Q: What does an ML model of the study of adsorption in HSE06+D4 (starting from r2SCAN's structures) give for BaYFeO4(001) [Pnma]?
A: The HSE06+D4 adsorption energy of hydrogen is -0.46 eV.

Q: What does ML-r2SCAN+rVV10 give for R-3 MnTiO3(01-12) with a P6/mmm YGa2(11-20) overlayer (remark: this method failed a lab check)?
A: The separation work is 1.40 J m⁻².